Sr5OSe4 [I4], Sr vacancy, in the growth that favours it most by ML-r²SCAN with HSE06 band edges (remark: further charges may be stable) => formation energy with Fermi level in mid gap 1.17 eV
InBi3Te6 [Cm], antimony-on-tellurium substitution (Sb(Te)), under the most favorable growth conditions for the defect by ML-r²SCAN+rVV10 with HSE06 band edges (remark: further charges may be stable) => formation energy with Fermi level in mid gap 0.53 eV
KBiS2 [R-3m], F on S's site, in the growth that favours it most by ML-r²SCAN+rVV10 with HSE06 band edges (remark: further charges may be stable) => formation energy with Fermi level in mid gap 0.28 eV
ordered BeSiAs0.5P1.5 [C2], silver in an interstitial position (Ag(i)) by an ML model of the study of a defect (r²SCAN, against HSE06's band edges) (remark: further charges may be stable) => defect's formation energy in mid-gap, under the growth that favours it 2.98 eV
Sn2BeMgAs4 [I-4], vanadium-on-tin substitution by an ML model of the study of a defect (r²SCAN+rVV10, against HSE06's band edges) (remark: further charges may be stable) => defect's formation energy in mid-gap, under the growth that favours it 1.50 eV
CsPO9S2 [P212121], cesium self-interstitial (Cs(i)), under the most favorable growth conditions for the defect by ML-r²SCAN with HSE06 band edges (remark: further charges may be stable) => formation energy with Fermi level in mid gap 1.60 eV
Zn2InGaAs2Te2 [Pm], Ga on In's site, in the growth that favours it most by ML-r²SCAN with HSE06 band edges (remark: further charges may be stable) => formation energy with Fermi level in mid gap -0.04 eV
ordered ZnTe0.75Se0.25 [P-43m], cobalt-on-zinc substitution (Co(Zn)), under the most favorable growth conditions for the defect by ML-r²SCAN+rVV10 with HSE06 band edges (remark: further charges may be stable) => formation energy with Fermi level in mid gap 0.33 eV
AlCuO2 [R-3m], chromium-on-aluminum substitution (Cr(Al)), under the most favorable growth conditions for the defect by ML-r²SCAN with HSE06 band edges (remark: further charges may be stable) => formation energy with Fermi level in mid gap 0.35 eV
CsTaN2 [I-42d], Co on Cs's site, in the growth that favours it most by ML-r²SCAN with HSE06 band edges (remark: further charges may be stable) => formation energy with Fermi level in mid gap 2.92 eV
Ga2ZnO4 [Fd-3m], chlorine-on-oxygen substitution (Cl(O)), under the most favorable growth conditions for the defect by ML-r²SCAN with HSE06 band edges (remark: further charges may be stable) => formation energy with Fermi level in mid gap 0.75 eV
Rh2SrSe4 [Pnma], selenium self-interstitial (Se(i)), under the most favorable growth conditions for the defect by ML-r²SCAN+rVV10 with HSE06 band edges (remark: further charges may be stable) => formation energy with Fermi level in mid gap 2.34 eV
mazorite (Ba3P2O8), bromine-on-oxygen substitution (Br(O)), under the most favorable growth conditions for the defect by ML-r²SCAN with HSE06 band edges (remark: further charges may be stable) => formation energy with Fermi level in mid gap 2.98 eV
Na3PS4 [I213], iridium-on-sodium substitution (Ir(Na)) by an ML model of the study of a defect (r²SCAN, against HSE06's band edges) (remark: further charges may be stable) => defect's formation energy in mid-gap, under the growth that favours it 2.74 eV
W2NCl9 [P21/c], hydrogen in an interstitial position (H(i)) by an ML model of the study of a defect (r²SCAN+rVV10, against HSE06's band edges) (remark: further charges may be stable) => defect's formation energy in mid-gap, under the growth that favours it -0.01 eV
Na2Si3Te6H2S6 [P21/c], silicon vacancy (V(Si)), under the most favorable growth conditions for the defect by ML-r²SCAN with HSE06 band edges (remark: further charges may be stable) => formation energy with Fermi level in mid gap 1.44 eV
Al4B6O15 [R3], beryllium-on-boron substitution (Be(B)), under the most favorable growth conditions for the defect by ML-r²SCAN with HSE06 band edges (remark: further charges may be stable) => formation energy with Fermi level in mid gap 0.36 eV
ScCd2SbO6 [Cc], scandium-on-cadmium antisite defect (Sc(Cd)), under the most favorable growth conditions for the defect by ML-r²SCAN with HSE06 band edges (remark: further charges may be stable) => formation energy with Fermi level in mid gap -0.71 eV
In2BaO4 [P21/m], magnesium-on-indium substitution (Mg(In)), under the most favorable growth conditions for the defect by ML-r²SCAN with HSE06 band edges (remark: further charges may be stable) => formation energy with Fermi level in mid gap 0.50 eV
BeO [P63mc], nitrogen-on-oxygen substitution (N(O)), under the most favorable growth conditions for the defect by ML-r²SCAN with HSE06 band edges (remark: further charges may be stable) => formation energy with Fermi level in mid gap 0.53 eV
SrNd2O4 [Fd-3m], Li on Sr's site, in the growth that favours it most by ML-r²SCAN with HSE06 band edges (remark: further charges may be stable) => formation energy with Fermi level in mid gap 0.97 eV
ordered Cd0.75Zn0.25O [Pmn21], indium-on-cadmium substitution (In(Cd)), under the most favorable growth conditions for the defect by ML-r²SCAN with HSE06 band edges (remark: further charges may be stable) => formation energy with Fermi level in mid gap -1.39 eV
Ti2Tb2O5S2 [I4/mmm], nitrogen-on-sulfur substitution (N(S)), under the most favorable growth conditions for the defect by ML-r²SCAN with HSE06 band edges (remark: further charges may be stable) => formation energy with Fermi level in mid gap 2.70 eV
ZnBaS2 [P3121], phosphorus-on-sulfur substitution (P(S)), under the most favorable growth conditions for the defect by ML-r²SCAN with HSE06 band edges (remark: further charges may be stable) => formation energy with Fermi level in mid gap 1.03 eV